Properties predicted by machine learning for known or invented materials (not calculations).

amorphous Si50Y25Al25 oxide by ML-DFT (r2SCAN) (remark: a learned potential made the glass) -> predicted electronic band gap taking tail states into account 4.64 eV
amorphous Al43La23As20Ti14 oxide by ML-DFT (r2SCAN) (remark: a learned potential made the glass) -> predicted electronic band gap taking tail states into account 3.53 eV
a-Ga29As18Te53 (at.%) by ML-r²SCAN+D3 (remark: a learned potential made the glass) -> predicted energy gap excluding band tails 1.22 eV
amorphous As56Si10Se19S15 by ML-r²SCAN+D3 (remark: a learned potential made the glass) -> predicted energy gap excluding band tails 1.62 eV
a-Ta0.52Si0.48O1.88N0.26 by ML-hybrid DFT (HSE06) (remark: a learned potential made the glass) -> predicted electronic band gap taking tail states into account 3.90 eV
amorphous Y37Al36Ta27 oxide by ML-hybrid DFT (HSE06) (remark: a learned potential made the glass) -> predicted electronic band gap taking tail states into account 5.12 eV
a-SiO2–Al2O3–SrO (64.1 mol% SiO2, 28.2 mol% Al2O3, 7.7 mol% SrO) by ML-DFT (r2SCAN) (remark: a learned potential made the glass) -> predicted electronic band gap taking tail states into account 4.50 eV
a-Si0.75Sc0.16Al0.09O1.66N0.14 by ML-hybrid DFT (HSE06) (remark: a learned potential made the glass) -> predicted electronic band gap taking tail states into account 4.96 eV
a-Ta2O5–SiO2–La2O3 (33.1 mol% Ta2O5, 56.1 mol% SiO2, 10.8 mol% La2O3) by ML-DFT (r2SCAN) (remark: a learned potential made the glass) -> predicted electronic band gap taking tail states into account 3.91 eV
amorphous As93La7 oxynitride with 12% N by ML-hybrid DFT (HSE06) (remark: a learned potential made the glass) -> predicted electronic band gap taking tail states into account 3.74 eV
amorphous Si46La37Ta17 oxide by ML-hybrid DFT (HSE06) (remark: a learned potential made the glass) -> predicted electronic band gap taking tail states into account 5.47 eV
a-Si0.37Sc0.32Ta0.31O1.66N0.23 by ML-hybrid DFT (HSE06) (remark: a learned potential made the glass) -> predicted electronic band gap taking tail states into account 4.30 eV
a-SiO2–Al2O3 (74.2 mol% SiO2, 25.8 mol% Al2O3) by ML-hybrid DFT (HSE06) (remark: a learned potential made the glass) -> predicted electronic band gap taking tail states into account 5.81 eV
a-Ge10As54Se36 (at.%) by ML-r²SCAN+D3 (remark: a learned potential made the glass) -> predicted energy gap excluding band tails 1.49 eV
amorphous silicon aluminum yttrium titanium oxynitride (Al/(Si+Al+Y+Ti) = 0.12, Y/(Si+Al+Y+Ti) = 0.08, Ti/(Si+Al+Y+Ti) = 0.06, N/(N+O) = 0.05) by ML-hybrid DFT (HSE06) (remark: a learned potential made the glass) -> predicted electronic band gap taking tail states into account 4.28 eV
a-Mg0.63Al0.28Ti0.09O0.67N0.38 by ML-DFT (r2SCAN) (remark: a learned potential made the glass) -> predicted electronic band gap taking tail states into account 2.46 eV
a-La2O3–Ta2O5 (53 mol% La2O3, 47 mol% Ta2O5) by ML-DFT (r2SCAN) (remark: a learned potential made the glass) -> predicted electronic band gap taking tail states into account 4.02 eV
a-Si12Sb28Te60 (at.%) by ML-r²SCAN+D3 (remark: a learned potential made the glass) -> predicted energy gap excluding band tails 1.13 eV
a-Ge20Si12Sb26S42 (at.%) by ML-r²SCAN+D3 (remark: a learned potential made the glass) -> predicted energy gap excluding band tails 1.49 eV
a-Ge6As24Se43S27 (at.%) by ML-hybrid DFT (HSE06) (remark: a learned potential made the glass) -> predicted energy gap excluding band tails 2.47 eV
a-Si0.82Y0.18O1.04N0.58 by ML-hybrid DFT (HSE06) (remark: a learned potential made the glass) -> predicted electronic band gap taking tail states into account 4.53 eV
a-Si0.37La0.35Ta0.28O1.17N0.53 by ML-hybrid DFT (HSE06) (remark: a learned potential made the glass) -> predicted electronic band gap taking tail states into account 3.86 eV
a-Si0.4Sr0.34La0.26O1.13N0.27 by ML-hybrid DFT (HSE06) (remark: a learned potential made the glass) -> predicted electronic band gap taking tail states into account 4.00 eV
a-Si0.65Sc0.16La0.11Al0.08O1.69N0.09 by ML-hybrid DFT (HSE06) (remark: a learned potential made the glass) -> predicted electronic band gap taking tail states into account 5.13 eV
a-Ge25Si8Te47Se20 (at.%) by ML-hybrid DFT (HSE06) (remark: a learned potential made the glass) -> predicted energy gap excluding band tails 1.51 eV
a-MgO–Sc2O3–SiO2–Ta2O5 (56.8 mol% MgO, 16.7 mol% Sc2O3, 19.8 mol% SiO2, 6.8 mol% Ta2O5) by ML-hybrid DFT (HSE06) (remark: a learned potential made the glass) -> predicted electronic band gap taking tail states into account 5.20 eV
amorphous As91Sc9 oxide by ML-DFT (r2SCAN) (remark: a learned potential made the glass) -> predicted electronic band gap taking tail states into account 3.30 eV
amorphous As71Y29 oxide by ML-hybrid DFT (HSE06) (remark: a learned potential made the glass) -> predicted electronic band gap taking tail states into account 4.66 eV
a-Ge23Si6As20S51 (at.%) by ML-r²SCAN+D3 (remark: a learned potential made the glass) -> predicted energy gap excluding band tails 1.91 eV
amorphous Ge47Si12Ga19S22 by ML-r²SCAN+D3 (remark: a learned potential made the glass) -> predicted energy gap excluding band tails 1.51 eV
a-La2O3–Ta2O5–SiO2 (67 mol% La2O3, 11.6 mol% Ta2O5, 21.4 mol% SiO2) by ML-hybrid DFT (HSE06) (remark: a learned potential made the glass) -> predicted electronic band gap taking tail states into account 5.07 eV
amorphous Ge77Sc23 oxide by ML-DFT (r2SCAN) (remark: a learned potential made the glass) -> predicted electronic band gap taking tail states into account 3.65 eV